Predictions of a model fitted to DFT (not calculations)

- Aurivillius-phase Sr₂Bi₄Ti₅O₁₈ (Aea2): ML-r2SCAN+U mean electron effective mass 1.04 m_e
- KPaOSe₂ (P2₁/m): ML-r2SCAN+rVV10 mean electron effective mass 23.7 m_e
- C₁₄H₁₆CuN₂O₆ (P2₁/c): ML-r2SCAN+rVV10 mean electron effective mass 21.1 m_e
- Sb₃O₃(BO₃) (P1̄): ML-DFT-r2SCAN mean electron effective mass 1.36 m_e
- Na₂HgPuCl₈ (P2/m): ML-r2SCAN+rVV10 mean electron effective mass 20.4 m_e
- MgSc2MoO6 (P1): ML-r2SCAN+U mean electron effective mass 9.4 m_e
- calcium scandate (Pnma): ML-r2SCAN+rVV10, without spin-orbit coupling, over all directions mean electron effective mass 0.98 m_e
- KCuPdO₂ (Imma): ML-DFT-r2SCAN mean electron effective mass 2.50 m_e
- Na₄CdZnGe₄O₁₂ (C2): ML-DFT-r2SCAN mean electron effective mass 0.39 m_e
- Sr₂ZnO₃ (P3̄m1): ML-DFT-r2SCAN mean electron effective mass 0.37 m_e
- Sr₄UTl₂Te₆S₆ (P1): ML-r2SCAN+rVV10 mean electron effective mass 2.64 m_e
- NiOF (P2₁/c): ML-r2SCAN+U mean electron effective mass 2.59 m_e
- CsRb₂Au₃P₂ (R3̄m): ML-r2SCAN+rVV10 mean electron effective mass 0.31 m_e
- (NH₄)₂S₈O₄F₄ (C2/m): ML-r2SCAN+rVV10 mean electron effective mass 2.21 m_e
- Au₃InO₆ (C2/m): ML-DFT-r2SCAN mean electron effective mass 1.20 m_e
- FrCs₃Sr₃CaBr₃Cl₉ (P2₁/c): ML-r2SCAN+rVV10 mean electron effective mass 0.42 m_e